Co1 Mn1 N2 Sr1 in No. 131 was studied in ML-r²SCAN, where its estimated bandgap equals 0.00 eV. Within ML-r2SCAN+rVV10, Al6 As1 P2 Te3 in No. 12 is found to have an estimated bandgap of 0.00 eV. Within ML-r²SCAN, Ag2 Sr3 in No. 148 is found to have an estimated bandgap of 0.00 eV. Au4 Hf1 Li1 in No. 216 was studied in ML-r2SCAN+rVV10, where its estimated bandgap equals 0.00 eV. Ca3O in P63/mcm was studied in ML-r²SCAN, where its estimated bandgap equals 0.00 eV. Within ML-r2SCAN+rVV10, Ge4 Hg1 Te5 in No. 139 is found to have an estimated bandgap of 0.00 eV. Within ML-r2SCAN+rVV10, F1 O1 P1 in No. 19 is found to have an estimated bandgap of 3.83 eV. O4 Pd1 Tb2 in No. 64 was studied in ML-r²SCAN (remark: 4f levels left out), where its estimated bandgap equals 0.47 eV.